crystal; symmetry; theory; result
cubic Mg4PtZn(1 1 0); F-43m; ML-r2SCAN; surface energy σ 0.97 J/m²
orthorhombic strontium niobium oxynitride; Ima2; ML-HSE06; estimated band gap 1.98 eV